Estimated by a model fitted to DFT

With surrogate HSE, we obtain for Cl on N's site next to Nb on Ga's site in wurtzite GaN (P63mc) (remark: shallow levels aren't counted) a (2+/0) defect level above the top of the valence band of 3 eV.